ML-r²SCAN predicts that the (102) surface plane of Fe4ThP2 [Pnnm, #58] has a γ_surf of 1.69 J/m^2.
ML-r²SCAN gives a neutral S vacancy defect (Vac_{S}) in Ba3TlAsS2 [Cc, #9] (S-rich) an energy of formation of 4.65 eV.
ML-r²SCAN gives Tl3Lu on amorphous Al2O3 (remark: a learned potential made the glass) an unrelaxed work of separation of 1.15 J/m^2.
ML-r²SCAN gives LiCoBe6Ga [P3m1] a shear modulus of elasticity of 115 GPa.
ML-r²SCAN gives the (10-11) surface of ScLa2GeN2 [P63/mmc] a workfunction of 2.57 eV.
ML-r²SCAN predicts that Sc4As3Se [R-3m] has an intraband plasma frequency of 3.50 eV.
ML-r²SCAN predicts that Ni3CaGe2 [P6/mmm, #191] has an intraband plasma frequency of 4.82 eV.
ML-r²SCAN gives a dilute Ir solute in Rh [Fm-3m] a ΔH_sol (elemental solute reference) of -0.02 eV.